Estimates, from a fitted model

# ML-estimated bulk modulus [GPa]; ML-estimated thermal conductivity [W/m·K]; ML-estimated energy of formation [eV atom⁻¹]
MnRuSi 170, 8.5, -0.50
As2CoF12 20, 1.82, -2.22
tetragonal Ir4.98Si0.02Sn7 (#107) 150, 6.6, -0.32
cubic Ge2Y (#227) 76, 12.7, -0.65
O4ScTa 200, 5.1, -3.52
BaRe2O8 30, 1.79, -2.05
Cd3F8HRb 51, 1.29, -2.44
BaBr3K 18, 0.80, -2.38